ordered Sr0.5Ca1.5Zn3In5 (R-3m) by ML-r²SCAN => maximum plasma energy ħω_p 4.76 eV
VFeCoSi (Imm2) by ML-r²SCAN => maximum plasma energy ħω_p 1.96 eV
NdRuAsO (P4/nmm) by ML-r²SCAN+U => maximum plasma energy ħω_p 3.23 eV
W2Mn6Rh (C2/m) by ML-r²SCAN => maximum plasma energy ħω_p 2.56 eV
W3Ru4Ni (Pmma) by ML-r²SCAN => maximum plasma energy ħω_p 4.34 eV
Au3Zn (I4/mmm) by ML-r²SCAN => maximum plasma energy ħω_p 7.65 eV
Ca2LaSi4 (Immm) by ML-r²SCAN => maximum plasma energy ħω_p 4.39 eV
Ti8NiAl2 (Cm) by ML-r²SCAN => maximum plasma energy ħω_p 1.52 eV
TbIr2Al9 (I41/amd) by ML-r²SCAN => maximum plasma energy ħω_p 2.70 eV
Ca2Al3Si (R-3m) by ML-r²SCAN => maximum plasma energy ħω_p 5.29 eV
Sc2Cr3Pt4Au15 (P-6m2) by ML-r²SCAN => maximum plasma energy ħω_p 4.07 eV
CaHfFe2Si2 (P-3m1) by ML-r²SCAN => maximum plasma energy ħω_p 3.29 eV
Mg4UPd15 (P4/mmm) by ML-r²SCAN => maximum plasma energy ħω_p 3.61 eV
Y5Ga5Sb (P-6m2) by ML-r²SCAN => maximum plasma energy ħω_p 2.46 eV
Ba2Al4Sn3Ir (P-4m2) by ML-r²SCAN => maximum plasma energy ħω_p 4.37 eV
Mg3RhAl (Pnma) by ML-r²SCAN => maximum plasma energy ħω_p 4.92 eV
Cu4ZnAl (C2/m) by ML-r²SCAN => maximum plasma energy ħω_p 8.78 eV
IrY (C2/m) by ML-r²SCAN => maximum plasma energy ħω_p 3.33 eV
Ru2NiZn6 (P-3m1) by ML-r²SCAN => maximum plasma energy ħω_p 3.85 eV
ordered PdIn0.8Ga0.2 (P4/mmm) by ML-r²SCAN => maximum plasma energy ħω_p 7.38 eV
Ti5Y2Bi (I4/mmm) by ML-r²SCAN => maximum plasma energy ħω_p 2.43 eV
Sc3Mo3Ru10Si4 (P-1) by ML-r²SCAN => maximum plasma energy ħω_p 3.18 eV
Zr2La4Co3C3 (Cmcm) by ML-r²SCAN => maximum plasma energy ħω_p 1.87 eV
Y2IrZn (P21/m) by ML-r²SCAN => maximum plasma energy ħω_p 3.98 eV
Ca2LaCu2V2As4 (Immm) by ML-r²SCAN => maximum plasma energy ħω_p 2.27 eV
Ti6TaIr5 (Cmmm) by ML-r²SCAN => maximum plasma energy ħω_p 5.12 eV
SrZr4Se8 (R-3m) by ML-r²SCAN+rVV10 => maximum plasma energy ħω_p 3.36 eV
Sc2Pt3Ga4 (Cmce) by ML-r²SCAN => maximum plasma energy ħω_p 3.84 eV
LaPd3Sn (I4mm) by ML-r²SCAN => maximum plasma energy ħω_p 4.02 eV
MgPd2Zn10 (Fmmm) by ML-r²SCAN => maximum plasma energy ħω_p 6.54 eV
Ti10PdSb5 (I422) by ML-r²SCAN => maximum plasma energy ħω_p 2.87 eV
YIrCuSi2 (I-4m2) by ML-r²SCAN => maximum plasma energy ħω_p 5.18 eV